SnTe3 [C2/m], (20-1) surface | ML-r²SCAN+rVV10 | E_vac − E_F 4.70 eV
amorphous Nb₀.₇Ti₀.₁₈W₀.₁₂O₂.₄₇ | ML-r²SCAN with HSE06's shift (remark: a learned potential made the glass; this method failed a lab check) | estimated Tauc-plot optical bandgap 4.06 eV
CaMgMo6S8 [I41cd], (112) surface | ML-r2SCAN | ionization energy 4.80 eV
Cu2HfSn2S5 [C2/m] | ML-r2SCAN | electron effective mass m* 0.50 mₑ
GaMnBa₂Se₅ [Cmc2₁] | ML-r²SCAN+rVV10 | plasma energy ħω_p 1.02 eV
hexagonal Li₃P(101̄0) covered by cubic Ag(111) | ML-r²SCAN+rVV10 with HSE06 band edges (remark: this method failed a lab check) | E_c − E_F at the interface 0.16 eV
enargite Cu₃AsS₄, F_As defect | ML-HSE06 (remark: further charges may be stable) | charge-state transition level (+1/0) referenced to the VBM 0.23 eV
α-ThSiO₄ | ML-HSE06 | high-frequency relative permittivity 3.41
LiFe(TeO4)F [P-1] | ML-r²SCAN+U (remark: without LO-TO splitting) | ω_max(Γ) 774 1/cm
1L-arsenene/Cu(100) | ML-r²SCAN+rVV10 | unrelaxed separation energy per unit area 1.23 J/m2
InAu₃Sr₂ [Fmmm] | ML-r2SCAN | modulus of rigidity 16.3 GPa
film of rhombohedral Ga₇Te₁₀(011̄2) on rhombohedral KHoS₂(101̄4) | ML-r²SCAN+rVV10 with HSE06 band edges (remark: 4f levels left out) | VBO (Ga₇Te₁₀ relative to KHoS₂) 1.19 eV